Task: estimate the ML-HSE06 result for LiBi4Nb3Te14 (space group C2/c).
Answer: predicted electronic band gap 0.48 eV

Task: estimate the ML-r²SCAN result for Ra2Ca4Au3Sb3 (space group P21/c).
Answer: high-frequency dielectric constant ε∞ (r2SCAN) 14.0

Q: What does ML-r²SCAN give for the (111) surface of Ir3Ge7-type molybdenum antimonide?
A: The WF is 4.49 eV.

Q: What does ML-r2SCAN with HSE06's shift give for amorphous Si84W9La7 oxide (remark: a learned potential made the glass; this method failed a lab check)?
A: The predicted optical band gap (Tauc) is 5.13 eV.